Estimates, from a fitted model

For each compound: ML-estimated Vickers hardness [GPa]; ML-estimated atomic volume [Å³ per atom]
Te<sub>2</sub>Rh<sub>11</sub>: 2.9, 15.19
GeVO4: 12, 9.99
Si<sub>2.8</sub>Ge<sub>0.2</sub>N<sub>4</sub>: 27, 10.71
MoCd<sub>2</sub>: 2.0, 19.02
Ca2TbBi2: 2.0, 31.1
FeNi<sub>2</sub>: 1.5, 11.31
Li<sub>2.75</sub>Al<sub>0.25</sub>: 0.29, 19.84
P0.95Co0.05: 5.9, 18.58
V0.82Nb0.05Te0.05Al1.08: 6.0, 14.96
Tl2Si: 0.78, 26.3
ZrFe<sub>2</sub>P<sub>2</sub>: 9, 13.15
Li<sub>2</sub>Os<sub>2</sub>SeS<sub>4</sub>: 3.4, 17.14
Na2Cd2O12S3 (space group P212121): 2.7, 12.72
YbNiO4: 10, 10.78
Ta<sub>0.52</sub>Nb<sub>0.48</sub>C: 16, 10.96
YMnB<sub>4</sub>: 23, 9.70